Properties predicted by machine learning for materials that may not exist (not simulated directly)

At the ML-DFT-r2SCAN level, Rh3FeRa2O12 (R-3m) shows a plasma frequency of 1.3 eV.
At the ML model of a dielectric-dependent hybrid + spin-orbit coupling level, β-Al0.75In0.25GaO3/β-Al1.5In0.5O3 on β-Al0.75Ga1.25O3(−201) (remark: this method failed a lab check) shows an E_c(second layer) - E_c(first layer) of 0.5 eV.
According to ML-r2SCAN+rVV10, Ag2Cu11Na3I16 (P-3) (remark: without LO-TO splitting) has an ω_max(Γ) of 195 1/cm.
According to ML-DFT-r2SCAN, FeGaRb2Si3O10 (P-6) has a bulk modulus B of 101 GPa.
According to ML-r2SCAN+rVV10 with HSE06 band edges, V(110) on LaOBr(001) (matlockite structure) has an E_c − E_F at the interface of 1.2 eV.
At the ML-r2SCAN+rVV10 level, CdBeS2 (Ccc2) shows a hole effective mass m_p* of 0.9 m_e.
According to ML-DFT-r2SCAN, Zr2RuP3 (P-31m) has an estimated bandgap of 0.0 eV.
According to ML-DFT-r2SCAN, Rb2Ga2Sb2Se (C2/m) has a high-frequency dielectric constant ε_∞ (r2SCAN) of 9.